{"formula": "KCuGeS3", "sg": "#15", "xc": "ML-r²SCAN", "maximum longitudinal phonon frequency at the Gamma point [cm^-1]": 445}
{"formula": "Y2TeSe2", "sg": "#12", "xc": "ML-r²SCAN+rVV10", "maximum longitudinal phonon frequency at the Gamma point [cm^-1]": 240}
{"formula": "TlCoF6", "sg": "C2", "xc": "ML-r²SCAN+U", "maximum longitudinal phonon frequency at the Gamma point [cm^-1]": 624}
{"formula": "EuBr2", "sg": "P21/c", "xc": "ML-r²SCAN+rVV10", "maximum longitudinal phonon frequency at the Gamma point [cm^-1]": 162}
{"formula": "LaYB2O6", "sg": "#14", "xc": "ML-r²SCAN", "maximum longitudinal phonon frequency at the Gamma point [cm^-1]": 1388}
{"formula": "SrGe(InO3)2", "sg": "#148", "xc": "ML-r²SCAN", "maximum longitudinal phonon frequency at the Gamma point [cm^-1]": 638}
{"formula": "BaZn2InAs3", "sg": "#1", "xc": "ML-r²SCAN+rVV10", "maximum longitudinal phonon frequency at the Gamma point [cm^-1]": 241}
{"formula": "Na6BP2N", "sg": "#15", "xc": "ML-r²SCAN+rVV10", "maximum longitudinal phonon frequency at the Gamma point [cm^-1]": 1347}